- AgTa2S4 (C2/m): ML-r²SCAN Debye temperature 241 K
- (NH4)2TiAs4O13 (P-1): ML-r²SCAN+rVV10 Debye temperature 374 K
- ScMgPt2Ga2 (P-3m1): ML-r²SCAN Debye temperature 277 K
- CaNiSi3 (Cmmm): ML-r²SCAN Debye temperature 582 K
- La7NiPt4 (Cm): ML-r²SCAN Debye temperature 140 K
- Co5SB (P4/mmm): ML-r²SCAN Debye temperature 517 K
- MgAu4Ge (C2/c): ML-r²SCAN Debye temperature 152 K
- ZrTiSb (I4/mmm): ML-r²SCAN Debye temperature 328 K
- Ti4InC2Se (P-6m2): ML-r²SCAN Debye temperature 594 K
- NaS2O7 (P-1): ML-r²SCAN Debye temperature 262 K
- Na6Ca3FeF27 (P21/c): ML-r²SCAN+U Debye temperature 344 K
- BaTeSe4 (C2/c): ML-r²SCAN+rVV10 Debye temperature 159 K
- YGaCuSn2 (I-4m2): ML-r²SCAN Debye temperature 170 K
- Zr2Rh3Ir3Ge4 (P1): ML-r²SCAN Debye temperature 349 K
- Zr3Sc5 (P4/mmm): ML-r²SCAN Debye temperature 329 K
- Ba8CuPd5 (I-4): ML-r²SCAN+rVV10 Debye temperature 139 K